Predictions of a model fitted to DFT for known or invented materials:

With ML-r²SCAN+rVV10, we obtain for the Zr-terminated SrZrO₃ (101)/Os (0001) interface (remark: this method failed a lab check) a work of adhesion (limited to the metal's work of cohesion) of 1.59 J m-2.

With ML-r²SCAN+rVV10, we obtain for the Ta₂O₅ (111)/Ti (0001) interface (remark: this method failed a lab check) a work of adhesion (limited to the metal's work of cohesion) of 3.21 J m-2.

Calculations on Sr(111) on Li2SiO3(100) (lithium metasilicate structure) with ML-r²SCAN+rVV10 (remark: this method failed a lab check) yield a work of adhesion (limited to the metal's work of cohesion) of 0.428 J m-2.

Calculations on the BaF₂ (110)/W (110) interface with ML-r²SCAN+rVV10 (remark: this method failed a lab check) yield a work of adhesion (limited to the metal's work of cohesion) of 0.61 J m-2.

With ML-r²SCAN+rVV10, we obtain for Fe(110) on BaWO4(101) (scheelite structure) (remark: this method failed a lab check) a work of adhesion (limited to the metal's work of cohesion) of 0.70 J m-2.

With ML-r²SCAN+rVV10, we obtain for the Pt₂Si (112)/Ir (111) interface (remark: this method failed a lab check) a work of adhesion (limited to the metal's work of cohesion) of 3.77 J m-2.

With ML-r²SCAN+rVV10, we obtain for the Ta-terminated ε-TaN-type TaN (0001)/Mo (110) interface (remark: this method failed a lab check) a work of adhesion (limited to the metal's work of cohesion) of 6.2 J m-2.

Calculations on the Al-terminated AlB₂ (0001)/Ir (111) interface with ML-r²SCAN+rVV10 (remark: this method failed a lab check) yield a work of adhesion (limited to the metal's work of cohesion) of 3.96 J m-2.

With ML-r²SCAN+rVV10, we obtain for the MgWO₄ (010)/Pt₃Sn (111) interface (remark: this method failed a lab check) a work of adhesion (limited to the metal's work of cohesion) of 0.63 J m-2.

Calculations on Ag(111) on V2C(110) (ζ-Fe2N structure) with ML-r²SCAN+rVV10 (remark: this method failed a lab check) yield a work of adhesion (limited to the metal's work of cohesion) of 2.46 J m-2.

Calculations on Ta(110) on VC(001) (rock salt structure) with ML-r²SCAN+rVV10 (remark: this method failed a lab check) yield a work of adhesion (limited to the metal's work of cohesion) of 4.24 J m-2.

With ML-r²SCAN+rVV10, we obtain for the Al-terminated Nb₂AlC (0001)/CuAu (101) interface (remark: this method failed a lab check) a work of adhesion (limited to the metal's work of cohesion) of 2.85 J m-2.

With ML-r²SCAN+rVV10, we obtain for the MgF₂ (110)/Pb (001) interface (remark: this method failed a lab check) a work of adhesion (limited to the metal's work of cohesion) of 0.315 J m-2.

With ML-r²SCAN+rVV10, we obtain for the B-terminated HfB₂ (0001)/Mo (110) interface (remark: this method failed a lab check) a work of adhesion (limited to the metal's work of cohesion) of 6.2 J m-2.

Calculations on Al(111) on Na2O(110) (antifluorite structure) with ML-r²SCAN+rVV10 (remark: this method failed a lab check) yield a work of adhesion (limited to the metal's work of cohesion) of 1.29 J m-2.

Calculations on the LiCl (001)/NiAl (110) interface with ML-r²SCAN+rVV10 (remark: this method failed a lab check) yield a work of adhesion (limited to the metal's work of cohesion) of 0.263 J m-2.